Calculated results with some random noise added

When La on Hf's site next to Y on Hf's site in m-HfO2 is calculated with approximate HSE06 (remark: the host may rearrange around La_Hf–Y_Hf(+1); a lower state of La_Hf–Y_Hf(+1) may be missing; the host may rearrange around La_Hf(+1)), the stabilization energy of the pair in La_Hf(+1) + Y_Hf(0) → La_Hf–Y_Hf(+1) is 1.33 eV. When Mg on Al's site next to O on N's site in wurtzite AlN is calculated with approximate HSE06, the binding energy (positive if they attract) (Mg_Al(0) + O_N(+1) → Mg_Al–O_N(+1)) is 0.43 eV.